However they are worded, all statements below give machine-learned estimates of the named method's results, not calculations or measurements. Some random noise has been added.

The ML-predicted r2SCAN result for the impurity-modified work of separation of Au(001) on anti-CdI2-type Nb2C(01-12) with C at a dose of 1.1e15 cm^-2 where the two meet (remark: not checked against measurements) is about 1.0 J/m².
The ML-predicted r2SCAN+rVV10 prediction for the relaxed work of separation (impurity left on the energetically preferred surface) of the Na(110)/Ti-ended Ti5Si3(10-11) (Mn5Si3 structure) junction incorporating C at 1 monolayer coverage (remark: this method has passed no lab check, and failed one on pairs that react) is about 1.01 J/m2.
The table lists the ML-predicted r2SCAN interfacial work of separation for C40-type TaSi2(10-11) coated with Tl(0001), with B impurities at 8.1e14 cm⁻² at the boundary (remark: not checked against measurements) as about 1.0 J/m2.
If you need the relaxed film-substrate work of separation for an interface holding Cl at 9.1 atoms per nm² between Pd(001) and C-ended tungsten carbide-type WC(0001) (remark: this method has passed no lab check, and failed one on pairs that react), ML-predicted r2SCAN+rVV10 gives 0.5 J/m².
ML-predicted r2SCAN predicts the relaxed work of separation for Sn(100) on rhombohedral trifluoride-type AlF3(11-20) with 7.7e14 atoms/cm² of Cl trapped beneath the film (remark: not checked against measurements) to be about 0.08 J/m².
Going by ML-predicted r2SCAN+rVV10, the relaxed adhesion energy (work per area to split the interface, minimized over which surface keeps the impurity) for Cu(111) deposited over 1/3 ML of F on TaN-ended ε-TaN-type TaN(11-21) (remark: this method has passed no lab check, and failed one on pairs that react) should be 0.48 J/m2.
Note on the Tl(0001)/Pd2Si(0001) (Fe2P structure) interface after the addition of 9.0e14 O atoms per square centimetre (remark: not checked against measurements): interfacial work of separation with ML-predicted r2SCAN is about 1.1 J/m².
Q: What is the ML-predicted r2SCAN+rVV10 separation energy per unit area (after relaxation, impurity kept on the side that minimizes the energy) for Nb(110) on PtCoO2(01-12) (delafossite structure) with N at an areal density of 7.2 nm^-2 where the two meet (remark: this method has passed no lab check, and failed one on pairs that react)? A: about 2.9 J/m².
